Surrogate-model predictions

| Compound | Symmetry | Case | Theory | Remark | Result |
|---|---|---|---|---|---|
| wurtzite GaN | - | substitutional Se on the N sublattice beside a Cd atom occupying a Ga site | ML-estimated HSE06 | shallow levels aren't counted | E(+1/0) − E_VBM 0.15 eV |
| 2H-WS2 | P63/mmc | nearest-neighbour configuration of Zr occupying one W site and one Cl atom in place of a host S atom | estimated HSE06 | - | complex binding energy with E_F at the conduction band's bottom 1.13 eV |
| zinc-blende ZnSe | F-43m | complex of Nb on the Zn sublattice and substitutional N on the Se site at nearest-neighbour separation | ML-predicted HSE06 | - | binding energy with pair and constituents neutral 2.76 eV |
| SiGe, ordered as zinc blende (the real alloy is random) | - | Au_Ge-Se_Ge complex | surrogate HSE06 | - | binding energy when E_F lies at mid-gap 1.03 eV |
| 3C-SiC | - | single Fe interstitial in the first coordination shell of a single P atom replacing Si | ML-HSE06 | - | equilibrium binding energy at the valence band's top -0.91 eV |
| rutile SnO2 | - | nearest-neighbor pair of a N_i interstitial and Lu at a Sn site | estimated HSE06 | shallow levels aren't counted | +2/+1 ionization level above the VBM 0.82 eV |
| monoclinic ZrO2 | - | Hf on Zr's site next to interstitial N | ML-predicted HSE06 | - | pair binding energy at total charge +1 0.01 eV |
| theta-Al2O3 | - | complex of hafnium at an aluminum site and substitutional zirconium on the aluminum sublattice | surrogate HSE06 | - | Fermi-level-dependent binding energy at the conduction band's bottom 0.99 eV |
| silicon | - | nearest-neighbour configuration of substitutional Te on the Si site and one Ag atom in place of a host Si atom | ML-estimated HSE06 | - | E_B (neutral) 2.28 eV |
| bixbyite In2O3 | - | Ca on In's site next to Zn on In's site | estimated HSE06 | - | binding energy (attraction positive) for Ca_In(0) + Zn_In(0) → Ca_In–Zn_In(0) 1.09 eV |
| wurtzite AlN | P63mc | carbon interstitial beside boron at an aluminum site | surrogate HSE06 | shallow levels aren't counted | transition level for +1/0 relative to the VBM 2.67 eV |
| zinc-blende GaP | - | O interstitial beside a Cu_i interstitial | ML-HSE06 | - | Fermi-level-dependent binding energy at the conduction band's bottom 0.28 eV |
| beta-Ga2O3 | - | nearest-neighbour configuration of I occupying one O site and C at an interstitial site | ML-HSE06 | shallow levels aren't counted | +3/+2 thermodynamic level (from VBM) 2.04 eV |
| 2H-WSe2 | P63/mmc | Te_Se-Co_i pair | ML-HSE06 | shallow levels aren't counted | ε(+1/0) above the valence band maximum 1.37 eV |
| monoclinic HfO2 | P21/c | As_O-W_Hf complex | ML-HSE06 | shallow levels aren't counted | thermodynamic +7/+5 level above the valence band 1.31 eV |
| alpha-quartz GeO2 | P3121 | Mg on the Ge sublattice directly beside a single Al atom replacing Ge | ML-estimated HSE06 | shallow levels aren't counted | (+1/0) level measured from the valence band maximum 1.07 eV |